Properties predicted by machine learning for real and hypothetical materials (not simulated directly).

1. Co(0001) on top of LaInO3(100): ML-r²SCAN+rVV10 (remark: this method failed a lab check) separation work 1.80 J/m2